| Crystal | Symmetry | System | Theory | Remark | Result |
|---|---|---|---|---|---|
| As1 Ga4 P3 | P-43m, cubic | point defect Mg_Ga | ML-hybrid DFT (HSE06) | further charges may be stable | (-/0) CTL above the VBM 0.04 eV |
| FeCo(110)/SrIn2P2(10-10), coincidence cell 2 | - | - | ML-r²SCAN+rVV10 with HSE06 band edges | this method failed a lab check | n-type Schottky barrier 1.34 eV |
| PbB2Se4 | I422 | - | ML-DFT (r2SCAN) | - | ε_elec from r2SCAN 8.6 |
| Hg4 Mg7 Pb1 S16 Sc4 | I-4, tetragonal | - | ML-evGW0 | - | predicted bandgap energy 2.17 eV |
| amorphous B0.53Si0.47O1.04N0.47 | - | - | ML-r²SCAN with HSE06's shift | a learned potential made the glass; this method failed a lab check | predicted optical band gap (Tauc) 5.37 eV |
| amorphous Sb51Zn49 oxide | - | - | ML-r²SCAN+rVV10 | a learned potential made the glass | tensile modulus 95 GPa |
| Ca3Cu2O4Br2 bilayer | - | - | ML-r²SCAN+rVV10 | this method failed a lab check | reversible work of separation per unit interface area 0.301 J m-2 |
| Ba2 Mg1 Sr8 | C2/m, monoclinic | - | ML-hybrid DFT (HSE06) | - | predicted bandgap energy 0.00 eV |
| Ba3Ho2Ag2O5Te2 | I4/mmm | - | ML-r²SCAN+rVV10 | 4f levels left out | predicted bandgap energy 2.02 eV |
| Ca3 O8 V2 | R-3m, rhombohedral | (10-11) facet | ML-r²SCAN+rVV10 | - | surface formation energy 0.95 J m-2 |
| largely disordered Zn3Nb on amorphous SiO2 | - | - | ML-DFT (r2SCAN) | a learned potential made the glass | unrelaxed W_sep 1.03 J m-2 |
| In1 Ni7 Pt8 | R3m, rhombohedral | (11-20) facet | ML-DFT (r2SCAN) | - | surface formation energy 1.81 J m-2 |
| CaF2 | Pnma | Y on Ca's site | ML-r²SCAN with HSE06 band edges | further charges may be stable | (-/0) CTL above the VBM 8.93 eV |
| Ag1 Bi1 Re6 | P21/m, monoclinic | (100) facet | ML-DFT (r2SCAN) | - | workfunction 4.18 eV |
| CaGe2O5 | P-1 | - | ML-DFT (r2SCAN) | without LO-TO splitting | top zone-centre optical mode 871 cm-1 |
| LaCr3Ga4(BO3)8 | P-1 | - | ML-DFT (r2SCAN) | - | predicted bandgap energy 3.08 eV |
| amorphous Te57B27Se16 | - | - | ML-r²SCAN with HSE06's shift | a learned potential made the glass; this method failed a lab check | predicted optical band gap (Tauc) 1.02 eV |
| Ge3 Mg2 O8 | C2/m, monoclinic | point defect F_O | ML-r²SCAN with HSE06 band edges | further charges may be stable | (-/0) CTL above the VBM 4.88 eV |
| Ge1 Si2 Ta5 | I4/mcm, tetragonal | (112) facet | ML-DFT (r2SCAN) | - | surface formation energy 2.50 J m-2 |
| amorphous Se46Ge35Te19 | - | - | ML-r²SCAN+rVV10 | a learned potential made the glass | mass density ρ_m 4.62 g cm⁻³ |
| amorphous As22Se58Te20 | - | - | ML-r²SCAN with HSE06's shift | a learned potential made the glass; this method failed a lab check | predicted optical band gap (Tauc) 1.11 eV |
| In1 Ti2 Zn1 | I4/mmm, tetragonal | (001) facet | ML-DFT (r2SCAN) | - | workfunction 4.13 eV |
| BaYCuO3 | Cmcm | - | ML-DFT (r2SCAN) | - | ε_elec from r2SCAN 4.29 |
| Ba3CoO5 | P4/ncc | (112) surface | an ML model of the study of adsorption in HSE06 (starting from r²SCAN's structures) | - | adsorption energy E_ads of NH3 calculated with the HSE06 hybrid functional -0.91 eV |
| Te1 Th9 W4 | P63/mmc, hexagonal | diffusion of interstitial Te, path: the easiest | ML-r²SCAN on a learned potential's paths | - | diffusion energy barrier 1.42 eV |
| Cu3 Sb4 V2 | P63/mmc, hexagonal | - | ML-DFT (r2SCAN) | - | bulk modulus K 91 GPa |
| BrTeF | R3m | - | ML-HSE06+D3 | without LO-TO splitting | top zone-centre optical mode 361 cm-1 |
| As3 Ba2 Sb1 Th2 | R-3m, rhombohedral | point defect Sn_As | ML-hybrid DFT (HSE06) | further charges may be stable | (-/0) CTL above the VBM 0.21 eV |
| Na2LiSbNb2O6 | R3m | - | ML-DFT (r2SCAN) | - | bulk modulus K 108 GPa |
| amorphous Se40Te33Sb27 | - | - | ML-r²SCAN+D3 | a learned potential made the glass | predicted energy gap excluding band tails 0.97 eV |
| Hf3 Mn12 Si5 Ti10 | C2/m, monoclinic | - | ML-DFT (r2SCAN) | - | predicted bandgap energy 0.00 eV |
| monolayer WSSe (S side down) on Cu(100) | - | - | ML-r²SCAN+rVV10 with HSE06 band edges | this method failed a lab check | n-type Schottky barrier 0.50 eV |